A machine-learned model estimated all of the following values to approximate the stated functional; they are not calculations or measurements. Some random noise has been added.

According to ML-predicted HSE06 hybrid DFT, the association energy for neutral defects (energy cost of separating the pair) for As on Ge's site next to interstitial Na in zinc-blende SiGe (F-43m, an ordered alloy) equals 0.0 eV.
Applied to the Co-Pd pair (Co_i–Pd_i) in 2H-tungsten(IV) selenide, ML-predicted HSE06 hybrid DFT gives the complex binding energy for neutral defects (energy cost of separating the pair) as 0.52 eV.
For a system consisting of substitutional chromium on the nitrogen site next to substitutional zirconium on the silicon site (CrN–ZrSi) in orthorhombic Si2N2O (No. 36), the ML-predicted HSE06 hybrid DFT binding energy (positive if they attract) (between neutral defects) is 0.2 eV.
Here the best-site segregation energy for ZrRh3 on Si(100) with C occupying one Si site at the interface (remark: an idealized interface) is given by ML-predicted r2SCAN meta-GGA as -1.13 eV.
For a defect pair in MoS2 monolayer with an adsorbed F atom next to an adsorbed C atom (remark: all defects neutral), the ML-predicted HSE06 hybrid DFT pairwise binding energy is 0.89 eV.
